Compound & Space group & Theory & Longitudinal speed of sound [km s⁻¹] \\
\hline
Ca8C4S & F-43m & ML-r2SCAN & 5.59 \\
Ca2ZnGa2AgGe4 & P-4m2 & ML-r2SCAN & 4.08 \\
rhombohedral Ca$_{2}$HfSnN$_{4}$ & R-3m & ML-r2SCAN+rVV10 & 6.88 \\
orthorhombic CuPd$_{2}$Si$_{2}$ & Fmmm & ML-r2SCAN & 5.16 \\
orthorhombic HfSc$_{2}$Ir$_{2}$MnAl$_{3}$ & Amm2 & ML-r2SCAN & 4.89 \\
tetragonal Gd$_{2}$In$_{4}$Ag$_{3}$PdAu$_{9}$ & P-4m2 & ML-r2SCAN & 3.24 \\
tetragonal Hf$_{2}$ReAg & P4/mmm & ML-r2SCAN & 4.05 \\
orthorhombic Ga$_{2}$Te$_{4}$Pd$_{4}$RhSe$_{6}$ & C222 & ML-r2SCAN+rVV10 & 3.75 \\
orthorhombic ZrSe$_{5}$ & Cmcm & ML-r2SCAN+rVV10 & 3.01 \\
tetragonal Ti$_{2}$Cr$_{2}$In$_{3}$Mo & P4/mmm & ML-r2SCAN & 4.80 \\
monoclinic Sc$_{6}$SiS$_{2}$Se$_{3}$ & C2/m & ML-r2SCAN & 6.23 \\
orthorhombic CuIrGe$_{2}$ & Pmn2$_{1}$ & ML-r2SCAN & 4.73 \\
trigonal Ti$_{4}$Ge$_{3}$Bi$_{8}$Ru$_{3}$ & P3m1 & ML-r2SCAN & 3.43 \\
trigonal TaMnSbC & P-3m1 & ML-r2SCAN & 4.39 \\
orthorhombic Mg$_{4}$ScCu$_{3}$ & Fmm2 & ML-r2SCAN & 5.12 \\
hexagonal ScHf$_{2}$Zn$_{6}$ & P6/mmm & ML-r2SCAN & 4.85 \\